Estimated by a model fitted to DFT

compound	functional	remark	work of separation [J m-2]
cubic ceria (110)/cubic germanium (110) stack	ML-r2SCAN+rVV10	-	1.6
tetragonal Hf2Ge (112)/trigonal calcium iodide (0001) stack	ML-r2SCAN+rVV10	this method failed a lab check: work of separation	0.32